Calculated results with some random noise added

compound, case, functional, remark, binding energy (> 0 is attractive) for In_Hf^{+} + Zr_Hf^{0} -> (In_Hf-Zr_Hf)^{+} [eV]
m-hafnium oxide, In_Hf–Zr_Hf, approximate HSE06, the host may rearrange around In_Hf(+1), -0.35